Predictions of a model fitted to DFT for real and hypothetical materials

ML-r2SCAN predicts that the palladium ruthenium selenide Pd₈RuSe₁₅ in R3, #146 (remark: without LO-TO splitting) has an ω_max(Γ) of 237 1/cm. ML-r2SCAN+rVV10 predicts that BeGaSiP₃ in Cc, #9 (remark: without LO-TO splitting) has an ω_max(Γ) of 584 1/cm. ML-r2SCAN+rVV10 gives CdGa₈HgAs₈Se₂ in R3m, #160 (remark: without LO-TO splitting) an ω_max(Γ) of 283 1/cm. ML-r2SCAN+rVV10 gives MgZn3Te4 in Pmn21 (remark: without LO-TO splitting) an ω_max(Γ) of 261 1/cm. ML-r2SCAN predicts that the calcium aluminum ruthenium oxide Ca₆AlRu₂O₁₂ in R-3c, #167 (remark: without LO-TO splitting) has an ω_max(Γ) of 770 1/cm. ML-r2SCAN gives the radium lanthanum ruthenium oxide Ra₂LaRuO₆ in Fm-3m, #225 (remark: without LO-TO splitting) an ω_max(Γ) of 741 1/cm. ML-r2SCAN gives CsLuW2O8 in P2/c (remark: without LO-TO splitting) an ω_max(Γ) of 952 1/cm. ML-r2SCAN predicts that CaZr(NO4)2 in I-4m2 (remark: without LO-TO splitting) has an ω_max(Γ) of 1369 1/cm. ML-r2SCAN gives Co₁₂GeN₃ in P4/mcc, #124 (remark: without LO-TO splitting) an ω_max(Γ) of 616 1/cm. ML-r2SCAN+rVV10 predicts that BaB₂Te₄ in P4/nbm, #125 (remark: without LO-TO splitting) has an ω_max(Γ) of 619 1/cm. ML-r2SCAN predicts that KPb2F5 in P21/c (remark: without LO-TO splitting) has an ω_max(Γ) of 380 1/cm. ML-r2SCAN predicts that the barium aluminum silicide Ba₅Al₅Si in P-6m2, #187 (remark: without LO-TO splitting) has an ω_max(Γ) of 317 1/cm. ML-r2SCAN gives the silver tin uranium oxide AgSnUO₆ in C2/c, #15 (remark: without LO-TO splitting) an ω_max(Γ) of 686 1/cm. ML-r2SCAN+rVV10 gives TaZnGaTeW7 in R-3m (remark: without LO-TO splitting) an ω_max(Γ) of 271 1/cm. ML-r2SCAN+rVV10 predicts that Cs₃LiCu₂MgTe₄ in C2/m, #12 (remark: without LO-TO splitting) has an ω_max(Γ) of 357 1/cm. ML-r2SCAN+rVV10 predicts that RbCuHfSe3 in Cmcm (remark: without LO-TO splitting) has an ω_max(Γ) of 222 1/cm.